These calculated values have been blurred a little, so none is exact

formula & symmetry & system & theory & remark & transition level above valence band (+4/0) [eV] \\
\hline
monoclinic HfO2 & P21/c & carbon on the oxygen site paired with a Cu_i interstitial & approximate HSE06 & the host may rearrange around C_O–Cu_i(+4); a level of C_O–Cu_i may be missing & 2.89 \\